## tetragonal Pd4V5 in I4/m
ML-r²SCAN results
cohesive energy including spin-orbit coupling: 4.60 eV/atom

## hexagonal CaGe3Ta in P63/mmc
ML-r²SCAN results
minimum unscreened ħω_p over polarizations: 3.00 eV

## orthorhombic lead hafnium oxide in Pbam, neutral missing O atom (VO), O-rich
ML-r²SCAN results
energy of formation with atoms fixed at their unrelaxed positions: 5.6 eV

## monoclinic La3NOSe2 in C2/m
ML-r2SCAN shifted to the HSE06 gap results
absorption coefficient at 589 nm from direct transitions: 0.0 per μm

## Sr6Pb11Lu2O26 in P-3m1
ML-HSE06 results
predicted smallest direct band-gap energy Eg,dir: 2.18 eV

## rhombohedral CaLi3N3V in R-3, at 300 K
ML-r²SCAN results
constant-volume volumetric heat capacity ρc_v: 2.76 MJ/(m³ K)

## orthorhombic BrNiV3 in Cmcm
ML-r²SCAN results
reflectivity at the bottom of the spectral dip: 50.0 %

## orthorhombic Ge3Ni2 in Pnna
ML-r²SCAN results
imaginary part of the interband dielectric function at 0.75 eV: 42.4

## monoclinic IrSb2 in P21/c, Zn on the Sb site (ZnSb), in the growth that favours it most
ML-r2SCAN with HSE06 band edges results
remark: further charges may be stable
formation energy E_f of the defect with charge -1 for a Fermi level at the top of the valence band: 1.22 eV

## tetragonal Au3Cu12Ni in P4/mmm
ML-r²SCAN results
spectral reflectance R(λ) at 633 nm: 72.0 %

## Ba2MgAl4Si3 in P-4m2
ML-r²SCAN results
bulk modulus of elasticity: 56 GPa

## orthorhombic NZr4 in Cmce
ML-r²SCAN results
gravimetric heat capacity at constant volume (298 K): 0.295 J g⁻¹ K⁻¹

## orthorhombic Ca2S3Zn in Imm2
ML-r²SCAN results
V/N: 25.5 Å³ per atom

## rhombohedral germanium disulphide in R3m, F on the S site (FS), in the growth that favours it most
ML-r2SCAN+rVV10 with HSE06 band edges results
remark: further charges may be stable
formation energy E_f of the defect with charge +1 for a Fermi level at the top of the valence band: -0.47 eV

## HfAg2Zn3 in P6/mmm
ML-r²SCAN results
θD: 314 K

## orthorhombic tungsten(V) oxide in Pmmn, at 300 K
ML-r2SCAN+U+rVV10 results
phonon thermal conductivity: 15.1 W/(m·K)

## trigonal Ge4Pd9Sc9Si2Zn3 in P3m1
ML-r²SCAN results
max. plasma freq.: 3.13 eV

## trigonal NiO6SrTe in P312
ML-r2SCAN+U results
highest electromechanical coupling constant K² (thickness mode): 0.54 %

## tetragonal Co2GaInMg8Ni2Si2 in P4/mmm
ML-r²SCAN results
bare Drude plasma energy: 4.19 eV

## tetragonal In9Ni3ScTi4 in P4mm
ML-r²SCAN results
Ranganathan–Ostoja-Starzewski anisotropy index: 0.224

## tetragonal As4LaRh5Sr in I4mm
ML-r²SCAN results
imaginary part of the interband dielectric function at 0.75 eV: 32.1

## LaYPb2O7 in C2/m
ML-r²SCAN results
m*_pol (electron): 0.60 m0

## rhombohedral F26HgK5Yb6 in R3
ML-r²SCAN results
formation enthalpy with spin-orbit coupling: -3.58 eV/atom

## Zn2GeSiAs4 in I-4
ML-r2SCAN shifted to the HSE06 gap results
real part of the refractive index at 589 nm with the electric field perpendicular to c: 4.10